ML estimates for known or invented materials (not calculations)

GdSrS3 (space group Pnma) / ML-r²SCAN / Debye temperature from the mean phonon frequency: 322 K
LiMg2AlS4 (space group I-42m) / ML-r²SCAN / Debye temperature from the mean phonon frequency: 518 K